Surrogate-model predictions

Crystal, Functional, Remark, Work of separation [J/m²]
RuAl(110) on Ti-ended Ti2AlN(0001) (211 MAX structure), ML-predicted r2SCAN+rVV10, "this method has passed no lab check, and failed one on pairs that react", 5.4
orthorhombic SrSnO₃(001) covered by cubic Co₂MnSi(110), ML-predicted r2SCAN+rVV10, this method failed a lab check: work of separation, 2.1
tetragonal Ta₂Si(112) covered by WC-type MoP(101̄1), ML-predicted r2SCAN+rVV10, -, 4.4
cubic Ag₂O(100) covered by hexagonal TaB₂(101̄2), ML-predicted r2SCAN+rVV10, this method failed a lab check: work of separation, 4
CuAu(101) on N-ended Ti3AlN(111) (antiperovskite structure), ML-predicted r2SCAN+rVV10, "this method has passed no lab check, and failed one on pairs that react", 2.4
R-3 La4Ti3O12(01-12) on Fm-3m Be2C(111), ML-predicted r2SCAN+rVV10, -, 1.3
tetragonal Cu₂CdGeSe₄(001) covered by hexagonal TaSi₂(0001), ML-predicted r2SCAN+rVV10, this method failed a lab check: work of separation, 1.5
orthorhombic Sc₂Se₃(001) covered by WC-type MoP(101̄1), ML-predicted r2SCAN+rVV10, this method failed a lab check: work of separation, 1.3
Fddd TiSi2(010) on Im-3m Mo(110), ML-predicted r2SCAN+rVV10, -, 4.2
trigonal La₂O₃(0001) covered by InSe(0001) (P6̄m2), ML-predicted r2SCAN+rVV10, -, 0.4
cubic ScAl₃(110) covered by α-V₃S(110), ML-predicted r2SCAN+rVV10, -, 2.4
cubic Mo₃Ge(100) covered by tetragonal Mo₅Si₃(110), ML-predicted r2SCAN+rVV10, -, 4
hcp Os(101̄1) covered by orthorhombic ZrSi(001), ML-predicted r2SCAN+rVV10, -, 5
orthorhombic BaPd(010) covered by α-Pa(101), ML-predicted r2SCAN+rVV10, -, 1.8
cubic InP(110) covered by TaN(112̄0) (P6̄m2), ML-predicted r2SCAN+rVV10, this method failed a lab check: work of separation, 1.8
orthorhombic Ag₂SO₄(111) covered by rhombohedral SrZrN₂(101̄4), ML-predicted r2SCAN+rVV10, -, 1.5
monoclinic TiS₃(101̄) covered by cubic LuPd(110), ML-predicted r2SCAN+rVV10, this method failed a lab check: work of separation, 2.5
half-Heusler ThNiSn(110) covered by orthorhombic GeSe(100), ML-predicted r2SCAN+rVV10, -, 1.3
trigonal MgI₂(0001) covered by tetragonal BiOF(001), ML-predicted r2SCAN+rVV10, -, 0.3
Al3Sc(111) on B-ended TiB2(0001) (aluminium diboride structure), ML-predicted r2SCAN+rVV10, "this method has passed no lab check, and failed one on pairs that react", 3.9
P6/mmm LaCu2(0001) on P42/mnm TaO2(101), ML-predicted r2SCAN+rVV10, -, 1.8
R-3m Ba2PCl(0001) on R-3m Sr2NI(0001), ML-predicted r2SCAN+rVV10, -, 0.7
orthorhombic ZrPtGe(101) covered by tetragonal Hf₂Si(101), ML-predicted r2SCAN+rVV10, -, 3.5
P-6m2 ZrTe(10-10) on I4/mmm Bi2O2Te(101), ML-predicted r2SCAN+rVV10, this method failed a lab check: work of separation, 0.3
trigonal Ge₂As₂Te₅(0001) covered by zircon-type YVO₄(100), ML-predicted r2SCAN+rVV10, -, 0.3
P63/mmc Be(0001) on I4/mcm Mo5Ge3(110), ML-predicted r2SCAN+rVV10, -, 3.8
film of CuZn(110) on TaSi₂(101̄1) (C40 structure), ML-predicted r2SCAN+rVV10, "this method has passed no lab check, and failed one on pairs that react", 2.8
AlB2-type ThNi₂(101̄0) covered by cubic LaPt₂(110), ML-predicted r2SCAN+rVV10, -, 3.6
tetragonal Ga₂AsP(112) [zincblende (110)] covered by orthorhombic Sr₂Nb₂O₇(010), ML-predicted r2SCAN+rVV10, -, 0.9
triclinic HfZrO₄(001) [baddeleyite (001)] covered by rhombohedral LiPb(101̄1), ML-predicted r2SCAN+rVV10, this method failed a lab check: work of separation, 1.5
rhombohedral TlSbTe₂(101̄4) covered by bcc Ta(100), ML-predicted r2SCAN+rVV10, this method failed a lab check: work of separation, 3
bcc V(110) covered by FeB-type ZrGe(010), ML-predicted r2SCAN+rVV10, -, 3.7